# Approximate values from a learned model for real and hypothetical materials

| formula | symmetry | case | method | result |
|---|---|---|---|---|
| (11$\bar{2}$2) Ti$_{7}$V$_{2}$Sn$_{2}$C$_{7}$N surface | P3m1 | - | ML-RPBE | adsorption energy of CO by RPBE -1.20 eV |
| Zn2TeSe | P-4m2 | (103) surface | an ML model of the study of adsorption in HSE06+D4 (starting from r2SCAN+rVV10's structures) | adsorption energy of O by HSE06+D4 1.94 eV |
| (210) ZrCoSi surface | Pnma | - | ML-r²SCAN | adsorption energy of H2O by r2SCAN -1.05 eV |
| (010) TiVIr$_{2}$ surface | Amm2 | - | ML-RPBE | adsorption energy of H by RPBE -0.73 eV |
| (0001) Zr$_{12}$Tl$_{3}$Ga$_{4}$Pd$_{3}$W$_{2}$ surface | P3m1 | - | ML-RPBE | adsorption energy of H by RPBE -0.85 eV |
| (110) Hf$_{3}$V$_{3}$N surface | Fd$\bar{3}$m | - | an ML model of the study of adsorption in HSE06+D4 (starting from r2SCAN's structures) | adsorption energy of Cl by HSE06+D4 -3.27 eV |
| (010) TmAgGa$_{2}$ surface | Cmcm | - | ML-r²SCAN | adsorption energy of H by r2SCAN -0.06 eV |
| YN2Si2 | P-3m1 | (01-11) surface | ML-RPBE | adsorption energy of O by RPBE -1.57 eV |
| (01$\bar{1}$2) KPd$_{2}$Cu$_{3}$As$_{2}$ surface | R$\bar{3}$m | - | ML-r²SCAN | adsorption energy of H by r2SCAN -0.19 eV |
| Ba3ZnRu2O9 | P21/c | (201) surface | ML-RPBE | adsorption energy of O by RPBE 1.84 eV |
| (411) Np$_{3}$Se$_{4}$ surface | I$\bar{4}$3d | - | ML-RPBE | adsorption energy of N by RPBE -1.06 eV |
| Mn4V5Co4Ir5 | I212121 | (102) surface | ML-r²SCAN | adsorption energy of H by r2SCAN -0.89 eV |
| (100) CuO surface | Fm$\bar{3}$m | - | ML-RPBE | adsorption energy of N by RPBE 2.57 eV |
| (110) Ho$_{6}$VNi$_{6}$Sb$_{3}$Pd$_{15}$ surface | P4mm | - | ML-r²SCAN | adsorption energy of HCOO by r2SCAN -3.17 eV |
| (100) Sc$_{4}$Pd$_{3}$In surface | P2/m | - | an ML model of the study of adsorption in HSE06+D4 (starting from r2SCAN+rVV10's structures) | adsorption energy of O by HSE06+D4 -3.02 eV |
| TiWN | P4/nmm | (001) surface | an ML model of the study of adsorption in HSE06+D4 (starting from r2SCAN's structures) | adsorption energy of CO by HSE06+D4 -0.75 eV |
| KNa2CuO2 | I4mm | (110) surface | ML-RPBE | adsorption energy of Cl by RPBE -1.55 eV |
| (001) W$_{12}$Zn$_{7}$Al$_{2}$ surface | Cmmm | - | an ML model of the study of adsorption in HSE06+D4 (starting from r2SCAN's structures) | adsorption energy of OH by HSE06+D4 -0.95 eV |
| HfTa3B4 | Pmm2 | (122) surface | an ML model of the study of adsorption in HSE06 (starting from r2SCAN's structures) | adsorption energy of N by HSE06 -2.17 eV |
| (100) Hg$_{2}$MgSe$_{3}$ surface | Cmc2$_{1}$ | - | ML-RPBE | adsorption energy of H by RPBE 1.20 eV |
| (100) CeAuZr surface | Pnma | - | ML-RPBE | adsorption energy of O by RPBE -2.79 eV |
| (010) Hf$_{3}$ZrN surface | Pmn2$_{1}$ | - | an ML model of the study of adsorption in HSE06 (starting from r2SCAN's structures) | adsorption energy of H by HSE06 -1.19 eV |
| Tb2Pd2In | P4/mbm | (201) surface | ML-r²SCAN | adsorption energy of N by r2SCAN -0.69 eV |
| (001) ZrAl$_{2}$Ge surface | Pmma | - | ML-BEEF-vdW, on RPBE's structures | adsorption energy of H by BEEF-vdW 0.14 eV |